{"formula": "Al₂VTe₄", "sg": "Cmmm", "xc": "ML-r²SCAN+rVV10", "cohesive energy E_c [eV/atom]": 3.73}
{"formula": "Ag₁₅Cd₈MoSi₈Te₈S₂₄", "sg": "P1", "xc": "ML-r²SCAN+rVV10", "crystallographic density D_x [g/cc]": 5.00}
{"formula": "Mg₂GaSbS₆", "sg": "R3", "xc": "ML-r2SCAN", "v_t [km s⁻¹]": 3.03}
{"formula": "Y₁₈HfZn₁₅Au₃", "sg": "Fmmm", "xc": "ML-r2SCAN", "Re ε_r at 633 nm wavelength": 0.1}